# Machine-learning estimates for possibly hypothetical materials (not calculations)

An isolated Mo solute atom in Pd was studied in ML-r²SCAN, where its heat of solution ΔH_sol from the pure element equals -0.71 eV. Within ML-r²SCAN, an isolated Sr solute atom in Ag is found to have a heat of solution ΔH_sol from the pure element of 0.23 eV. An isolated Cu solute atom in Mn (Fm3̄m, No. 225) was studied in ML-r²SCAN, where its heat of solution ΔH_sol from the pure element equals 0.03 eV. A dilute Hf solute in Ca (Im-3m) was studied in ML-r²SCAN, where its heat of solution ΔH_sol from the pure element equals 1.29 eV. Within ML-r²SCAN, an isolated Ag solute atom in body-centered cubic Mg is found to have a heat of solution ΔH_sol from the pure element of -0.16 eV. An isolated Ba solute atom in Pt was studied in ML-r²SCAN, where its heat of solution ΔH_sol from the pure element equals 1.43 eV. Within ML-r²SCAN, an isolated Cr solute atom in Ti (P6₃/mmc, No. 194) is found to have a heat of solution ΔH_sol from the pure element of 0.58 eV.